compound & symmetry & system & functional & remark & result \\
\hline
Ti16Sn3VO40 & P1 & - & ML-r2SCAN & - & shear modulus G 88 GPa \\
LaGaTeO6 & Pna21 & - & ML-r2SCAN & without LO-TO splitting & highest optical phonon frequency at Γ 769 cm-1 \\
a-Ti0.47Ge0.26Al0.27Ox & - & - & ML-r²SCAN with HSE06's shift & a learned potential made the glass; this method failed a lab check & estimated Eg (Tauc) 4.3 eV \\
AlSr4LiAs4 & P21, monoclinic & - & ML-HSE06 & - & ΔHf -1.2 eV per atom \\
ZnMg2Se2S & Cc, monoclinic & - & ML-r²SCAN+rVV10 & - & bulk modulus 59 GPa \\
interface between Mg (0001) and BaSO4 (100) & - & - & ML-r²SCAN+rVV10 with HSE06 band edges & - & n-type barrier height 2.2 eV \\
bilayer of SbI3 & - & - & ML-r²SCAN+rVV10 & this method failed a lab check & interfacial work of separation 0.19 J/m^2 \\
SnK2As2 & Ibam, orthorhombic & - & ML-r²SCAN+rVV10 & without LO-TO splitting & highest optical phonon frequency at Γ 233 cm-1 \\
BiK3 & P63/mmc, hexagonal & (0001) surface & ML-r²SCAN+rVV10 & - & surface energy per unit area 0.2 J/m^2 \\
monolayer phosphorene supported on Pt (110) & - & - & ML-r²SCAN+rVV10 with HSE06 band edges & this method failed a lab check & n-type barrier height 0.4 eV \\
Al2MgC2 & P21212, orthorhombic & Al–Mg exchange defect, charge: 0 & ML-r2SCAN & - & formation energy of a pair of neighbouring anti-site defects 1.4 eV \\
TcSeS & F-43m & W on Tc's site, in the growth that favours it most & ML-r²SCAN+rVV10 with HSE06 band edges & further charges may be stable & midgap formation energy 0.6 eV \\